Neural-network predictions (not first-principles results)

ML-PBEsol run on Y₂MnGe₂ (yttrium manganese germanide) (space group C2/m, no. 12) finished: electrical resistivity at 300 K = 138 uOhm cm
ML-RPBE run on Mo₃Sb₄ (molybdenum antimonide) (space group R3̄, no. 148), (101̄1) slab finished: energy of carbon adsorption with the revised Perdew–Burke–Ernzerhof (RPBE) functional = 3.20 eV
ML-r2SCAN+rVV10 run on CuBeGaSe₃ (copper beryllium gallium selenide) (space group Cm, no. 8), (201̄) slab finished: surface formation energy = 0.63 J m⁻²
ML-r2SCAN run on La₂ScN₃ (lanthanum scandium nitride) (space group C2/c, no. 15), neutral nitrogen monovacancy (VN), N-rich conditions finished: ΔEf = 3.19 eV
ML-r2SCAN+D3 run on amorphous Sb18Sc5Se71S6 (remark: a learned potential made the glass) finished: energy of formation = -0.11 eV/atom
ML-r2SCAN+rVV10 with HSE06 band edges run on monolayer BiOBr in contact with graphite (remark: this method failed a lab check) finished: φBn = -0.17 eV
ML-r2SCAN run on ScMoN₂ (scandium molybdenum nitride) (space group P4₂/mnm, no. 136) finished: electrical resistivity at 300 K = 59 uOhm cm
ML-r2SCAN+rVV10 run on In₂Te₂S (space group Imm2, no. 44) finished: compression modulus = 25.1 GPa
ML-PBEsol run on BiRhIrO₆ (bismuth rhodium iridium oxide) (space group P4₂nm, no. 102), (100) slab finished: vacuum work function = 6.11 eV
ML-PBEsol run on Sc₃HfB₆ (scandium hafnium boride) (space group Amm2, no. 38) finished: compression modulus = 182 GPa
ML-r2SCAN run on amorphous La47Al33Sb20 oxide (remark: a learned potential made the glass) finished: energy of formation = -3.12 eV/atom
an ML model of a calculation of effective masses (r2SCAN on HSE06's structure, without spin-orbit coupling) run on MoIr₁₄O₂₄ (molybdenum iridium oxide) (space group P1, no. 1) finished: average hole effective mass = 3.00 m_0
ML-r2SCAN run on (010)-oriented Ca₁₂Ga₂Si₉Ge₉ surface (space group Cmcm, no. 63) finished: surface formation energy = 0.67 J m⁻²
ML-r2SCAN+rVV10 with HSE06 band edges run on monolayer SnSe₂ in contact with AuIn₂(111) (remark: this method failed a lab check) finished: φBn = 0.04 eV
ML-r2SCAN with HSE06 band edges run on ZnO(101̄0) covered by Y (remark: this method failed a lab check) finished: φBn = -0.12 eV
ML-r2SCAN run on BeTe(110) covered by Nb₃Au finished: areal energy density of the interface = 0.93 J m⁻²
an ML model of a dielectric-dependent hybrid + spin-orbit coupling run on LaScO₃/PbZr₀.₂₅Ge₀.₇₅O₃ heterostructure (substrate: LaAl₀.₇₅Sc₀.₂₅O₃(001)) (remark: this method failed a lab check) finished: hole barrier from LaScO₃ into PbZr₀.₂₅Ge₀.₇₅O₃ = -0.76 eV
ML-r2SCAN+rVV10 run on Sb₃PS₆ (space group P2₁/m, no. 11), neutral sulfur monovacancy (VS), S-rich conditions finished: ΔEf = 0.72 eV
ML-r2SCAN+U run on CuNi₂O₃ (copper nickel oxide) (space group Ama2, no. 40) finished: me* = 2.9 m_0
ML-r2SCAN run on amorphous Si–Al–La–O–N (24.4 at.% Si, 9.8 at.% Al, 8.6 at.% La, 18.9 at.% O and 38.3 at.% N) (remark: a learned potential made the glass) finished: low-frequency dielectric constant = 12.7
an ML model of the study of adsorption in HSE06+D4 (starting from r2SCAN+rVV10's structures) run on Ni₅Sb₄ (nickel antimonide) (space group I4/m, no. 87), (110) slab finished: HSE06-D4 adsorption energy of CO = -1.34 eV
ML-r2SCAN+U run on CaV₃O₅ (calcium vanadium oxide) (space group P2₁/m, no. 11) finished: compression modulus = 174 GPa
ML-r2SCAN+rVV10 run on MgN₂Cl₂ (space group C2/m, no. 12) finished: effective mass of holes = 4.9 m_0
ML-r2SCAN run on a-HfSiO₄ with a GaRu metal gate (remark: a learned potential made the glass; this method failed a lab check) finished: effective metal work function = 4.27 eV